{"formula": "CaHCl2", "sg": "C2/m, #12", "xc": "ML-r2SCAN shifted to the HSE06 gap+SOC", "estimated onset above band gap [eV]": 0.219}
{"formula": "MgBeCd2Se3S", "sg": "P-1, #2", "xc": "ML-r2SCAN shifted to the HSE06 gap", "estimated onset above band gap [eV]": 0.073}
{"formula": "mercury gold fluoride (HgAu2F8)", "sg": "P21/c, #14", "xc": "ML-r2SCAN shifted to the HSE06 gap", "estimated onset above band gap [eV]": 0.321}
{"formula": "potassium rubidium chromium fluoride (K2RbCrF6)", "sg": "Fm-3m, #225", "xc": "ML-r2SCAN+U shifted to the HSE06 gap", "estimated onset above band gap [eV]": 2.066}
{"formula": "SnGe2Br6", "sg": "C2/m", "xc": "ML-r2SCAN+rVV10 shifted to the HSE06 gap", "estimated onset above band gap [eV]": 0.292}
{"formula": "H26C31Br2O6", "sg": "C2/c, #15", "xc": "ML-r2SCAN+rVV10 shifted to the HSE06 gap", "estimated onset above band gap [eV]": 0.051}
{"formula": "C9H12BClO4", "sg": "P21, #4", "xc": "ML-r2SCAN+rVV10 shifted to the HSE06 gap", "estimated onset above band gap [eV]": 0.047}
{"formula": "lithium thallium sulfide (LiTlS2)", "sg": "I-42d, #122", "xc": "ML-r2SCAN shifted to the HSE06 gap", "estimated onset above band gap [eV]": 0.045}